formula	symmetry	system	functional	remark	result
Cu1 H10 I1 O2 P2 Ti10	C2	-	ML-r2SCAN+rVV10	-	spin-orbit-corrected formation energy per atom -0.94 eV per atom
Mo3CoNiGeC	F-43m	-	ML-r²SCAN	-	magnetization 0.103 T
Si11H10O3N2S	Cm	-	ML-r2SCAN+rVV10 shifted to the HSE06 gap	-	refractive index at 589 nm 2.08
CaLa2Pt9	R-3m	-	ML-r²SCAN	-	spin-orbit-corrected cohesive energy E_coh 5.60 eV per atom
ZnGeAsP	Cc	Al on Ge's site	ML-DD-RSH-CAM	further charges may be stable	(0/−) defect level below the bottom of the conduction band 1.64 eV
Ce4 La1 Ni4 S1 Se7	I4/m	-	ML-r²SCAN	-	crystallographic density Dx 6.76 g/cm3
Rb2 Rh3 S4	Fmmm	-	ML-r²SCAN	-	crystallographic density Dx 4.70 g/cm3
O7 Pb1 Ti1 Y2	P1	-	ML-r²SCAN	-	crystal binding energy relative to isolated atoms 6.19 eV per atom
La9Y6Ti2Co15B	P4/mbm	-	ML-r²SCAN	-	degree of transport spin polarisation 15 %
Cr1 Fe3 Ni2	R-3m	-	ML-r²SCAN	probably metallic, and in good metals electrons carry most of the heat	minimum lattice thermal conductivity 1.31 W/(m K)
Ba6 O3 Se3 Si2 Zr2	P21/m	-	ML-r2SCAN+rVV10	-	energy distance from the lowest conduction band to the next 0.17 eV
Ba15Ca10V6Co9	P-1	-	ML-r²SCAN	-	crystal binding energy relative to isolated atoms 2.97 eV per atom
Au4 Ge2 In3	P-1	-	ML-r²SCAN	-	absorption cross section per unit volume of a small sphere in water from 700 to 1350 nm 2.75 μm²/μm³
Ir2 Rh1 Ta3	P4/mmm	-	ML-r²SCAN	-	volume per atom 15.9 Å³ per atom
Li3Ni2Cr2O8	P-1	-	ML-r2SCAN+U	-	valence band DOS mass 4.1 m0
C2 Ta1 Y1	Pnma	-	ML-r²SCAN	-	electronic density of states at the Fermi level N(EF) 0.223 per eV per atom
N1 Pd1 Ti2	Cmcm	-	ML-r²SCAN	-	imaginary part of the dielectric constant due to interband transitions at 1 eV 36.8
Nb3 Pd17 Pt6 Zn6	P4/mmm	-	ML-r²SCAN	-	Poisson's ratio 0.336
Ni1 O6 Zn5	C2/m	-	ML-r2SCAN+U and HSE06	-	electronic polarizability αe 14.4 Å³ per formula unit
Ag3 F6 Li3 O6 W2	R-3	-	ML-r²SCAN	-	r2SCAN band gap without spin-orbit coupling 2.85 eV
Sr4Ca6Cu5O10F10	P-3m1	-	ML-r²SCAN	-	absorption cross section per unit volume of a small sphere in water from 400 to 700 nm 3.06 μm²/μm³
SiGe (Ge fraction 0.9375)/SiSn (Sn fraction 0.125) heterostructure on Si0.4375Ge0.5625(001)	-	-	ML-HSE06 + SOC	-	predicted band gap of Si0.0625Ge0.9375 0.74 eV
As1 Cu1 Na2 Se4	I-4	-	ML-r2SCAN shifted to the HSE06 gap	-	photon energy hν at the 10 per micron onset of direct absorption 1.87 eV
Ta3AlB8	P6/mmm	-	ML-r²SCAN	-	elastic constant C13 139 GPa
Ca1 Cu2 O8 V2	I-42d	-	ML-r2SCAN shifted to the HSE06 gap	-	Δn (long-wavelength limit) 0.056
S24 Sn1 V16	P-1	-	ML-r²SCAN	-	elastic constant C44 46.3 GPa
Ag1 Bi1 La2 S5	Pnma	-	ML-r²SCAN	-	centroid of the phonon DOS 154 cm-1
Cu1 S3 Sn1 Y1	Cmcm	-	ML-r2SCAN+rVV10	-	predicted volumetric deformation potential of the energy gap 0.67 eV
silver(I) hexafluoroantimonate (AgSbF6)	I4/m	-	ML-r²SCAN	-	density of states effective mass for electrons 0.58 m0
ZnYGaSe3	Pmc21	-	ML-r2SCAN+rVV10 and r2SCAN	-	band strength A of the most intense IR absorption 325 km/mol
Cl8 Hg3 Tl2	C2/m	-	ML-r2SCAN+rVV10 shifted to the HSE06 gap	-	photon energy hν at the 10 per micron onset of direct absorption 4.34 eV
LaMn3AlSb4	P4/mmm	-	ML-r²SCAN	-	magnetization 0.004 T